| crystal | symmetry | case | method | remark | result |
|---|---|---|---|---|---|
| Cr4GeSe8Sr | F-43m | - | ML-r2SCAN and HSE06 | - | clamped-ion dielectric permittivity ε(∞) 9.7 |
| Be2P2S8Sr | P21/c | - | ML-HSE06 hybrid DFT | - | predicted bandgap 3.65 eV |
| ZnO2 | Pa-3 | N on O's site | ML-HSE06 hybrid DFT | further charges may be stable | ε(-1/0) − Ev 2.01 eV |
| bilayer of Cu3Se2O6Cl2 | - | - | ML-r2SCAN+rVV10 | this method failed a lab check | work of separation 0.270 J m⁻² |
| NO6Ta3 | Cm | oxygen self-interstitial (O_i) | ML-DD-RSH-CAM | further charges may be stable | ε(0/+1) − Ev 2.05 eV |
| amorphous SiO2/HfO2 with an oxide layer of In | - | - | ML-r2SCAN meta-GGA | a learned potential made the glass; this method failed a lab check; the HfO2 is largely crystalline | change in threshold voltage -0.168 V |
| BaZrO3/Sr0.5Pb0.5Zr0.25Hf0.75O3 on SrSnO3(001) | - | - | an ML model of a dielectric-dependent hybrid+SOC | this method failed a lab check | valence band offset (first layer relative to the second layer) -1.20 eV |
| Ir2O6Th | P-31m | neutral vacant oxygen site (Va_O), under oxygen-rich conditions | ML-r2SCAN meta-GGA | - | formation energy 3.66 eV |
| cubic AlP (110)/tetragonal CuInSe2 (110) heterojunction, lattice match 2 | - | - | ML-r2SCAN+rVV10 with HSE06 band edges | - | valence band offset (film relative to the substrate) -0.64 eV |
| AgBa2Ge | P-6 | - | ML-r2SCAN meta-GGA | - | G 11.8 GPa |
| AgMg2S4Sc(230) | Pmn21 | - | ML-RPBE | - | DFT (RPBE) adsorption energy for H* 1.22 eV |
| Am2Co2Fr2Nd2S6Te5(01-12) | P3m1 | - | ML-r2SCAN+rVV10 | - | surface energy 0.46 J m⁻² |
| Se41As38Sb16Si5 glass | - | - | an ML model of a learned potential | - | mass per unit volume 4.53 g/cm3 |
| dimolybdenum boride (Mo2B) | I41/a | - | ML-r2SCAN meta-GGA | - | ΔEf -0.34 eV atom⁻¹ |
| AgAs2MnPt2 | R3m | - | ML-r2SCAN, quasi-harmonic to first order | - | average linear CTE at 300 K (r2SCAN) 12.8 ×10⁻⁶ K⁻¹ |
| Cu2In2SeS3 | C2 | Sn on In's site | ML-r2SCAN with HSE06 band edges | further charges may be stable | ε(0/+1) − Ev 1.04 eV |
| copper sulphate (CuSO4) | P21/m | - | ML-r2SCAN meta-GGA | without LO-TO splitting | highest phonon wavenumber at q = 0 (without LO–TO splitting) 1229 cm⁻¹ |
| Pt (001) in contact with orthorhombic perovskite-structured YAlO3 (010) | - | - | ML-r2SCAN+rVV10 with HSE06 band edges | - | n-type barrier height 4.59 eV |
| Zn0.75Cd0.25S0.625Te0.375/ZnSe0.1875Te0.8125 on Cd0.5625Mg0.4375S(001) | - | - | ML-HSE06+SOC | this method failed a lab check | conduction band offset (second layer relative to the first layer) 0.65 eV |
| As3Mn(310) | Im-3 | - | ML-r2SCAN meta-GGA | - | surface energy 0.65 J m⁻² |
| face-centered cubic Pt (111)/orthorhombic Y3TaO7 (110) interface | - | - | ML-r2SCAN+rVV10 with HSE06 band edges | this method failed a lab check | n-type barrier height 2.35 eV |
| Hf6N22Nb3Ta9 | P4/nmm | - | ML-r2SCAN, quasi-harmonic to first order | - | average linear CTE at 300 K (r2SCAN) 6.5 ×10⁻⁶ K⁻¹ |
| Cd2HgSeTe2 | Cmc21 | lithium substituting for mercury (Li_Hg) | ML-r2SCAN+rVV10 with HSE06 band edges | further charges may be stable | ε(-1/0) − Ev 0.02 eV |
| GeSrTe2 | P4/mmm | hydrogen interstitial defect (H_i) | ML-HSE06 hybrid DFT | further charges may be stable | ε(0/+1) − Ev 0.57 eV |
| junction between In0.5625Al0.4375As0.9375P0.0625 and MgSSe (Se fraction 0.625), pseudomorphic on InP(001) | - | - | ML-HSE06+SOC | this method failed a lab check | conduction band offset (second layer relative to the first layer) 0.55 eV |
| body-centered cubic Ta (110) on orthorhombic TiSi (110) | - | - | ML-r2SCAN+rVV10 | this method failed a lab check | work of separation 3.85 J m⁻² |
| AgCeCl6Rb | P-31c | - | ML-HSE06 hybrid DFT | - | predicted bandgap 2.07 eV |
| largely disordered AgFe gate electrode on amorphous ZrO2 | - | - | ML-r2SCAN meta-GGA | a learned potential made the glass; this method failed a lab check | effective work function of the metal on the dielectric 4.03 eV |
| Sc3Mo gate electrode on amorphous HfO2 | - | - | ML-r2SCAN meta-GGA | a learned potential made the glass; this method failed a lab check | effective work function of the metal on the dielectric 3.32 eV |
| MgNi3Se4 | I-42m | neutral vacant nickel site (Va_Ni), under nickel-rich conditions | ML-r2SCAN meta-GGA | - | formation energy 1.00 eV |
| Ba7PS5 | Cmcm | - | ML-r2SCAN+rVV10 | - | ΔEf -2.11 eV atom⁻¹ |
| Co6HfPdSi4 | P6/mmm | - | ML-r2SCAN meta-GGA | - | ΔEf -0.45 eV atom⁻¹ |